Formula  Space group  System  Method  Remark  Result
YIrGa6  P63mc  (10-10) surface  ML-DFT (r2SCAN)  -  E_vac − E_F 3.9 eV
P-6m2 NbN (10-11)/P6_3/mmc BN (0001) interface, coincidence cell 2  -  -  ML-r2SCAN+rVV10 with HSE06 band edges  this method failed a lab check  Schottky barrier to the conduction band 1.6 eV
CuP3Si2  Cc  temperature: 300  ML-DFT (r2SCAN)  -  κ_L (avg., isotopically pure, 300 K, r2SCAN-BTE) 26 W m-1 K-1
YZr on top of ZrO2  -  -  ML-DFT (r2SCAN)  a learned potential made the glass; this method failed a lab check  Φ_m,eff 3.6 eV
BBaLiO3(010)  P2_1/c  from the bulk band edges  ML-hybrid DFT (HSE06)  -  E_vac − E_VBM 5.9 eV
Cs4Se4V  I4_1/acd  -  ML-DFT (r2SCAN)  -  ΔE_f -1.3 eV per atom
Sc2Sb on AlGaN2(10-10)  -  -  ML-DFT (r2SCAN)  -  energy per unit interface area -1.0 J m-2
ML HfS2 contacted by TaC (100)  -  -  ML-r2SCAN+rVV10 with HSE06 band edges  this method failed a lab check  Schottky barrier to the conduction band 0.3 eV
F2Fe9Hf(110)  I4_1md  -  ML-DFT (r2SCAN)  -  E_vac − E_F 4.1 eV
Cr2NiO6Re  R-3  -  ML-r2SCAN+U  -  elastic shear modulus 89 GPa
CdH4HgO2  P2_1/m  -  ML-DFT (r2SCAN)  -  ΔE_f -0.7 eV per atom
CsFO3W  P-6  -  ML-DFT (r2SCAN)  -  high-frequency relative permittivity 3.2
K2Li3Al5Cu2S11  R-3m  -  ML-r2SCAN and r2SCAN+rVV10  -  high-frequency relative permittivity 4.8
glassy Ge–Sb–Te–Se (27 at.% Ge, 42 at.% Sb, 25 at.% Te and 6 at.% Se)  -  -  ML-r2SCAN with HSE06's shift  a learned potential made the glass; this method failed a lab check  estimated optical band gap (Tauc) 0.3 eV
Mg3O8V2  R-3m  oxygen vacancy  ML-hybrid DFT (HSE06)  further charges may be stable  (0/+1) thermodynamic transition level above the valence band edge 3.7 eV
BrCaHS  P6_3mc  -  ML-r2SCAN+rVV10  -  ΔE_f -1.5 eV per atom
Pm-3m MgPd (100)/F-43m CdSe (100) interface  -  -  ML-r2SCAN+rVV10 with HSE06 band edges  this method failed a lab check  Schottky barrier to the conduction band 0.1 eV
Fm-3m Pd (110)/I-42d CuPN2 (110) interface, coincidence cell 2  -  -  ML-r2SCAN+rVV10 with HSE06 band edges  this method failed a lab check  Schottky barrier to the conduction band 2.2 eV
Cr2InSe4(111)  Fd-3m  -  ML-DFT (r2SCAN)  -  E_vac − E_F 4.3 eV
K6Li2Np3PuS12  P2/m  -  ML-r2SCAN+rVV10  without LO-TO splitting  ω_max(Γ) 346 cm^-1
P6_3mc CdSe (10-10) covered by R-3m NaInSe2 (10-14)  -  -  ML-r2SCAN+rVV10 with HSE06 band edges  -  ΔE_v (NaInSe2 relative to CdSe) -0.3 eV
glassy B–P–H (44 at.% B, 26 at.% P and 30 at.% H, mass density 2.492 g cm⁻³)  -  -  ML-DFT (r2SCAN)  a learned potential made the glass  ε(0) 14
Sc2Si2O7 (110)–Fe (110) interface  -  -  ML-r2SCAN+rVV10  this method failed a lab check  work of interfacial separation per unit area 1.2 J m-2
Tc3TiV2  Cmmm  -  ML-DFT (r2SCAN)  -  elastic shear modulus 114 GPa